orthorhombic Co$_2$Si(001) contact to cubic BAs(110) by ML-r2SCAN+rVV10 with HSE06 band edges (remark: this method failed a lab check) => n-SBH 1.3 eV
cubic RhSi(111) contact to orthorhombic Ag$_3$PS$_4$(010) by ML-r2SCAN+rVV10 with HSE06 band edges (remark: this method failed a lab check) => n-SBH 1.3 eV
P4/mmm TiAl(001) on Pnma BaCO3(001) by ML-r2SCAN+rVV10 with HSE06 band edges (remark: this method failed a lab check) => n-SBH 0.8 eV
hexagonal TaSi$_2$(10$\bar{1}$0) contact to hexagonal CaP(10$\bar{1}$0) by ML-r2SCAN+rVV10 with HSE06 band edges (remark: this method failed a lab check) => n-SBH 0.3 eV
cubic MgPd(100) contact to rhombohedral BaSiF$_6$(11$\bar{2}$0) by ML-r2SCAN+rVV10 with HSE06 band edges (remark: this method failed a lab check) => n-SBH 3.1 eV
tetragonal SrGa$_4$(101) contact to rhombohedral Sr$_3$P$_2$O$_8$(0001) by ML-r2SCAN+rVV10 with HSE06 band edges (remark: this method failed a lab check) => n-SBH 3.0 eV
hexagonal V$_2$AlC(0001) contact to tetragonal BaSrTi$_2$O$_6$(100) [perovskite (110)] by ML-r2SCAN+rVV10 with HSE06 band edges (remark: this method failed a lab check) => n-SBH 0.1 eV
perovskite Ti$_3$AlN(111) contact to cubic LaAlO$_3$(110) by ML-r2SCAN+rVV10 with HSE06 band edges (remark: this method failed a lab check) => n-SBH 0.5 eV
Fm-3m Cu(100) on Pmn21 Cu3PSe4(110) by ML-r2SCAN+rVV10 with HSE06 band edges (remark: this method failed a lab check) => n-SBH 0.5 eV
α-Al(111) contact to wurtz-stannite Cu$_2$HgSiSe$_4$(110) by ML-r2SCAN+rVV10 with HSE06 band edges (remark: this method failed a lab check) => n-SBH 0.1 eV
P63/mmc NiSb(10-10) on Pmc21 ScAlN2(010) [wurtzite (10-10)] by ML-r2SCAN+rVV10 with HSE06 band edges (remark: this method failed a lab check) => n-SBH 2.2 eV
tetragonal VNi$_3$(101) contact to cubic Sc$_2$O$_3$(110) by ML-r2SCAN+rVV10 with HSE06 band edges (remark: this method failed a lab check) => n-SBH 1.4 eV
hexagonal VP(10$\bar{1}$0) contact to orthorhombic Rb$_2$ZnCl$_4$(001) by ML-r2SCAN+rVV10 with HSE06 band edges (remark: this method failed a lab check) => n-SBH 2.5 eV
P-3m1 PtSe2(0001) on F-43m BeTe(110) by ML-r2SCAN+rVV10 with HSE06 band edges (remark: this method failed a lab check) => n-SBH 1.7 eV
trigonal Ti$_3$O(10$\bar{1}$0) contact to tetragonal BaO$_2$(110) by ML-r2SCAN+rVV10 with HSE06 band edges (remark: this method failed a lab check) => n-SBH 0.7 eV
face-centered cubic Ag(111) contact to orthorhombic PtO$_2$(010) by ML-r2SCAN+rVV10 with HSE06 band edges (remark: this method failed a lab check) => n-SBH 1.0 eV
Pm-3m RuAl(110) on F-43m BAs(110) by ML-r2SCAN+rVV10 with HSE06 band edges (remark: this method failed a lab check) => n-SBH 1.3 eV
orthorhombic PtGe$_2$(101) contact to cubic Li$_2$Te(110) by ML-r2SCAN+rVV10 with HSE06 band edges (remark: this method failed a lab check) => n-SBH 1.6 eV
C15 NdMg$_2$(100) contact to tetragonal SnO(001) by ML-r2SCAN+rVV10 with HSE06 band edges (remark: this method failed a lab check; 4f levels left out) => n-SBH -0.2 eV
hexagonal Re(0001) contact to hexagonal LiO(10$\bar{1}$0) by ML-r2SCAN+rVV10 with HSE06 band edges (remark: this method failed a lab check) => n-SBH 3.0 eV
P63/mmc Hf(0001) on P-3m1 BaMg2Sb2(0001) by ML-r2SCAN+rVV10 with HSE06 band edges (remark: this method failed a lab check) => n-SBH 0.2 eV
FeB-type ZrGe(010) contact to tetragonal SnO(001) by ML-r2SCAN+rVV10 with HSE06 band edges (remark: this method failed a lab check) => n-SBH -0.2 eV
cubic YZn(100) contact to rhombohedral RbErS$_2$(0001) by ML-r2SCAN+rVV10 with HSE06 band edges (remark: this method failed a lab check; 4f levels left out) => n-SBH 3.0 eV
Pm-3m RuAl(110) on Cmc21 BaMgF4(010) by ML-r2SCAN+rVV10 with HSE06 band edges (remark: this method failed a lab check) => n-SBH 3.0 eV
tetragonal NbP(001) contact to tetragonal Ba$_2$CaWO$_6$(001) by ML-r2SCAN+rVV10 with HSE06 band edges (remark: this method failed a lab check) => n-SBH 0.5 eV
Cmcm TiSi2(010) on P63/mmc MoSe2(0001) by ML-r2SCAN+rVV10 with HSE06 band edges (remark: this method failed a lab check) => n-SBH 0.4 eV
C49 ZrSi$_2$(021) contact to trirutile Bi$_2$MgO$_6$(101) by ML-r2SCAN+rVV10 with HSE06 band edges (remark: this method failed a lab check) => n-SBH -1.0 eV
hexagonal Tm(0001) contact to half-Heusler TmNiSb(100), lattice match 3 by ML-r2SCAN+rVV10 with HSE06 band edges (remark: this method failed a lab check; 4f levels left out) => n-SBH 0.2 eV
D03 Fe$_3$Si(111) contact to orthorhombic LaYO$_3$(100) by ML-r2SCAN+rVV10 with HSE06 band edges (remark: this method failed a lab check) => n-SBH 2.5 eV
TiSi$_2$(010) [Cmcm] contact to cuprite Cu$_2$O(111) by ML-r2SCAN+rVV10 with HSE06 band edges (remark: this method failed a lab check) => n-SBH 0.7 eV
hexagonal Mg(10$\bar{1}$1) contact to tetragonal AgGaS$_2$(110) by ML-r2SCAN+rVV10 with HSE06 band edges (remark: this method failed a lab check) => n-SBH 0.4 eV
cubic LaZn(110) contact to orthorhombic BaBr$_2$(001) by ML-r2SCAN+rVV10 with HSE06 band edges (remark: this method failed a lab check) => n-SBH 1.0 eV